CaVO3F in Pnma, orthorhombic, (0 0 1)-oriented surface, from the bulk band edges | ML-HSE06 | IP: 8.27 eV
GeS2 in Pna21, (010) surface, from the bulk band edges | ML-r2SCAN | IP: 6.81 eV
ordered Mg0.5Cd0.5S in Pmn2_1, orthorhombic, (1 0 0)-oriented surface, from the bulk band edges | ML-HSE06 | IP: 6.91 eV
SrSnO3 (strontium tin oxide) in R-3, rhombohedral, (21-30)-oriented surface, from the bulk band edges | ML-r2SCAN | IP: 6.04 eV
Cu2Sn3O8 in C2/m, monoclinic, (1 1 1)-oriented surface, from the bulk band edges | ML-HSE06 | IP: 7.86 eV
CuSCN (cuprous thiocyanate) in P6_3mc, hexagonal, (20-23)-oriented surface, from the bulk band edges | ML-HSE06 | IP: 5.63 eV
Bi17W3O34 in P1, triclinic, (1 0 0)-oriented surface, from the bulk band edges | ML-r2SCAN+U | IP: 4.06 eV
RbTaWO6 in Pnnm, orthorhombic, (0 1 1)-oriented surface, from the bulk band edges | ML-HSE06 | IP: 7.96 eV
CuAg2W2O8 in P-4m2, tetragonal, (2 0 3)-oriented surface, from the bulk band edges | ML-HSE06 | IP: 7.51 eV
Sr2SnSe3 in P2, monoclinic, (1 0 0)-oriented surface, from the bulk band edges | ML-r2SCAN+rVV10 | IP: 4.46 eV
Yb4Y6W5O30 in P4_2/mnm, tetragonal, (1 0 0)-oriented surface, from the bulk band edges | ML-HSE06 | IP: 7.48 eV
CrTaMoO7 in P-1, triclinic, (0 1 0)-oriented surface, from the bulk band edges | ML-r2SCAN+U | IP: 6.89 eV
Ca3V2O8 (tricalcium divanadate) in P2_1/c, monoclinic, (0 0 1)-oriented surface, from the bulk band edges | ML-HSE06 | IP: 6.67 eV
RaNa3Si3S8 in P2_1/c, monoclinic, (0 1 0)-oriented surface, from the bulk band edges | ML-r2SCAN | IP: 5.30 eV
Ag3Sc3HfTe8 in R-3m, rhombohedral, (11-20)-oriented surface, from the bulk band edges | ML-r2SCAN+rVV10 | IP: 4.99 eV
AgZnGaTe3 in Cm, monoclinic, (0 1 0)-oriented surface, from the bulk band edges | ML-HSE06 | IP: 5.11 eV
C13H12N2O4 in P2_1, monoclinic, (0 0 1)-oriented surface, from the bulk band edges | ML-HSE06 | IP: 6.14 eV
Ga2CrMnO6 in C2/c, (001) surface, from the bulk band edges | ML-r2SCAN+U | IP: 6.18 eV
BaSr2TiO5 in Immm, (001) surface, from the bulk band edges | ML-r2SCAN | IP: 2.84 eV
LaYTeO6 in P2/c, monoclinic, (1 0 -1)-oriented surface, from the bulk band edges | ML-HSE06 | IP: 7.48 eV
LiGaTi2O6 in C2/m, monoclinic, (1 0 1)-oriented surface, from the bulk band edges | ML-r2SCAN | IP: 7.43 eV
PdO2 in Pbcn, (010) surface, from the bulk band edges | ML-HSE06 | IP: 8.44 eV
MgSb2F12 (magnesium hexafluoroantimonate) in P-1, triclinic, (0 0 1)-oriented surface, from the bulk band edges | ML-HSE06 | IP: 12.06 eV
AgCd2BSe4 in Pmn21, (010) surface, from the bulk band edges | ML-r2SCAN | IP: 5.74 eV
K3Tl3Sb2S6 in C2/m, (20-1) surface, from the bulk band edges | ML-r2SCAN+rVV10 | IP: 4.27 eV
MgMnO3 in Pm-3m, cubic, (2 2 1)-oriented surface, from the bulk band edges | ML-HSE06 | IP: 7.62 eV
KNa2BaFeTi3Si4O18 in P1, triclinic, (1 -2 1)-oriented surface, from the bulk band edges | ML-HSE06 | IP: 7.82 eV
Ra2MgTeO6 in Fm-3m, cubic, (1 1 1)-oriented surface, from the bulk band edges | ML-r2SCAN | IP: 4.31 eV
Eu(ClO4)3 in P63/m, (10-10) surface, from the bulk band edges | ML-r2SCAN | IP: 9.07 eV
Ca2In2O5 in R3m, (11-20) surface, from the bulk band edges | ML-HSE06 | IP: 5.66 eV
LuCuO2 in P6_3/mmc, hexagonal, (10-11)-oriented surface, from the bulk band edges | ML-HSE06 | IP: 4.03 eV
LuZn3P3 in P63/mmc, (10-13) surface, from the bulk band edges | ML-HSE06 | IP: 4.56 eV